# Properties predicted by machine learning for possibly hypothetical materials

1. Ge3Li4Rh4SiTi4 [F-43m, no. 216]: ML-r2SCAN+rVV10 mean κ_lat at 300 K with no phonon–isotope scattering (r2SCAN phonon BTE) 12 W/(m K)
2. Ca3La2O6 [I4/mmm, no. 139], temperature: 300 K: ML-r²SCAN κL (isotopically pure) 2.6 W/(m K)
3. OPYZn [P4/nmm, no. 129], temperature: 300 K: ML-r²SCAN κL (isotopically pure) 8 W/(m K)
4. GeS6Sn4 [Cc, no. 9], temperature: 300 K: ML-r2SCAN+rVV10 κL (isotopically pure) 0.7 W/(m K)
5. AlBiLa2Te6 [Cmc21, no. 36], temperature: 300: ML-r2SCAN+rVV10 mean κ_lat at 300 K with no phonon–isotope scattering (r2SCAN phonon BTE) 0.9 W/(m K)
6. BiCoTi [F-43m, no. 216]: ML-r2SCAN+rVV10 mean κ_lat at 300 K with no phonon–isotope scattering (r2SCAN phonon BTE) 19 W/(m K)
7. Al6N9Ra3Y [P63/mmc, no. 194], temperature: 300 K: ML-r²SCAN κL (isotopically pure) 9 W/(m K)
8. La2O3 [C2/m, no. 12]: ML-r²SCAN mean κ_lat at 300 K with no phonon–isotope scattering (r2SCAN phonon BTE) 2.5 W/(m K)